{"compound": "ZnNiCr4O8", "space_group": "Cm", "method": "ML-DFT-HSE06", "ε_s": 9.6}
{"compound": "Mn2FeGeN", "space_group": "P4/mmm", "system": "(111) surface", "method": "ML-DFT-r2SCAN", "work function [eV]": 4.59}
{"compound": "orthorhombic zinc orthostannate (101) [spinel (111)] covered by monoclinic HgCdO2 (11-1)", "method": "ML-r2SCAN+rVV10", "remark": "this method failed a lab check", "interface separation energy [J/m^2]": 1.24}
{"compound": "ordered TaW0.75Mo0.25 (001)", "space_group": "Pmmm", "method": "ML-DFT-r2SCAN", "r²SCAN ΔE_ads(O) [eV]": -2.48}
{"compound": "iridium (110)/1L zirconium diselenide contact", "method": "ML-r2SCAN+rVV10 with HSE06 band edges", "remark": "this method failed a lab check", "n-type SBH [eV]": 0.48}
{"compound": "BaGdAuTe3", "space_group": "Cmcm", "method": "ML-DFT-r2SCAN", "optical dielectric constant": 8.9}
{"compound": "Al2Si2O7", "space_group": "P21", "method": "ML-DFT-HSE06", "optical dielectric constant": 2.49}
{"compound": "AlAs1−xSbx (x = 0.625)/ZnxCd1−xSe (x = 0.25), strained to InP (001)", "method": "ML-HSE06+SOC", "remark": "this method failed a lab check", "valence band discontinuity ΔE_v (positive if higher in AlAs0.375Sb0.625) [eV]": 1.06}
{"compound": "C22H13ClN2", "space_group": "P-1", "method": "ML-r2SCAN+rVV10", "average electron effective mass [m_0]": 5.3}
{"compound": "Sr2CoO3", "space_group": "C2/c", "system": "V_O migration, ion charge: -2, path: the easiest", "method": "ML-r2SCAN on a learned potential's paths", "E_mig [eV]": 0.74}
{"compound": "MgSn2P2", "space_group": "P-3m1", "method": "ML-r2SCAN+rVV10", "B_0 [GPa]": 49.1}
{"compound": "a-C:H (28 at.% H, mass density 2.675 g cm⁻³)", "method": "ML-r2SCAN+rVV10", "remark": "a learned potential made the glass", "elastic modulus [GPa]": 494}